Predictions of a model fitted to DFT (not first-principles results):

## β-AlIn0.5Ga0.5O3/β-Al0.75In0.5Ga0.75O3 on β-Al0.5Ga1.5O3(−201)
an ML model of a dielectric-dependent hybrid+SOC results
remark: this method failed a lab check
conduction-band offset (β-Al0.75In0.5Ga0.75O3 minus β-AlIn0.5Ga0.5O3): -0.09 eV

## BiInxLu1−xO3 (x = 0.75)/KTaO3 heterojunction grown on KTaO3(001)
an ML model of a dielectric-dependent hybrid+SOC results
remark: this method failed a lab check
conduction-band offset (KTaO3 minus BiIn0.75Lu0.25O3): -0.85 eV

## BaHfxGe1−xO3 (x = 0.75)/PbSnO3 heterojunction grown on KTa0.75Nb0.25O3(001)
an ML model of a dielectric-dependent hybrid+SOC results
remark: this method failed a lab check
conduction-band offset (PbSnO3 minus BaHf0.75Ge0.25O3): -2.13 eV

## β-(AlxGa1−x)2O3 (x = 0.125)/β-AlxIn1−xGaO3 (x = 0.5) heterojunction grown on β-Al0.5In0.25Ga1.25O3(010)
an ML model of a dielectric-dependent hybrid+SOC results
remark: this method failed a lab check
conduction-band offset (β-Al0.5In0.5GaO3 minus β-Al0.25Ga1.75O3): -0.32 eV

## KTaO3/SrSnO3 heterojunction grown on LSAT(001)
an ML model of a dielectric-dependent hybrid+SOC results
remark: this method failed a lab check
conduction-band offset (SrSnO3 minus KTaO3): 0.58 eV

## β-Al1.25In0.25Ga0.5O3/β-AlInxGa1−xO3 (x = 0.25) heterojunction grown on β-Ga2O3(001)
an ML model of a dielectric-dependent hybrid+SOC results
remark: this method failed a lab check
conduction-band offset (β-AlIn0.25Ga0.75O3 minus β-Al1.25In0.25Ga0.5O3): -0.12 eV

## LaAlxSc1−xO3 (x = 0.75)/KTaxNb1−xO3 (x = 0.5) heterojunction grown on Ca0.5Pb0.5HfO3(001)
an ML model of a dielectric-dependent hybrid+SOC results
remark: this method failed a lab check
conduction-band offset (KTa0.5Nb0.5O3 minus LaAl0.75Sc0.25O3): -2.63 eV

## Ba0.5Ca0.5Hf0.25Sn0.75O3/BaHfxTi1−xO3 (x = 0.25) heterojunction grown on KTaO3(001)
an ML model of a dielectric-dependent hybrid+SOC results
remark: this method failed a lab check
conduction-band offset (BaHf0.25Ti0.75O3 minus Ba0.5Ca0.5Hf0.25Sn0.75O3): -1.16 eV

## SrHfxTi1−xO3 (x = 0.5)/CaZrO3 heterojunction grown on K0.5Ag0.5TaO3(001)
an ML model of a dielectric-dependent hybrid+SOC results
remark: this method failed a lab check
conduction-band offset (CaZrO3 minus SrHf0.5Ti0.5O3): 1.21 eV

## LaGaO3/BaxSr1−xTiO3 (x = 0.5) heterojunction grown on SrZrO3(001)
an ML model of a dielectric-dependent hybrid+SOC results
remark: this method failed a lab check
conduction-band offset (Ba0.5Sr0.5TiO3 minus LaGaO3): -1.75 eV

## KxAg1−xTaO3 (x = 0.5)/NaSbO3 heterojunction grown on LaAlO3(001)
an ML model of a dielectric-dependent hybrid+SOC results
remark: this method failed a lab check
conduction-band offset (NaSbO3 minus K0.5Ag0.5TaO3): -0.70 eV

## β-(AlxGa1−x)2O3 (x = 0.625)/β-Al1.25In0.25Ga0.5O3 heterojunction grown on β-Ga2O3(001)
an ML model of a dielectric-dependent hybrid+SOC results
remark: this method failed a lab check
conduction-band offset (β-Al1.25In0.25Ga0.5O3 minus β-Al1.25Ga0.75O3): -0.43 eV

## β-(AlxGa1−x)2O3 (x = 0.125)/β-(InxGa1−x)2O3 (x = 0.375) heterojunction grown on β-Al1.25Ga0.75O3(−201)
an ML model of a dielectric-dependent hybrid+SOC results
remark: this method failed a lab check
conduction-band offset (β-In0.75Ga1.25O3 minus β-Al0.25Ga1.75O3): -0.70 eV

## CaxSr1−xSnO3 (x = 0.5)/SrxPb1−xSnO3 (x = 0.5) heterojunction grown on PbSnO3(001)
an ML model of a dielectric-dependent hybrid+SOC results
remark: this method failed a lab check
conduction-band offset (Sr0.5Pb0.5SnO3 minus Ca0.5Sr0.5SnO3): 0.01 eV

## BaZrO3/LaAlxSc1−xO3 (x = 0.25) heterojunction grown on CaSn0.25Ti0.75O3(001)
an ML model of a dielectric-dependent hybrid+SOC results
remark: this method failed a lab check
conduction-band offset (LaAl0.25Sc0.75O3 minus BaZrO3): 1.62 eV

## β-Al1.25In0.25Ga0.5O3/β-Al1.5Ga0.5O3 on β-Al0.5Ga1.5O3(001)
an ML model of a dielectric-dependent hybrid+SOC results
remark: this method failed a lab check
conduction-band offset (β-Al1.5Ga0.5O3 minus β-Al1.25In0.25Ga0.5O3): 0.65 eV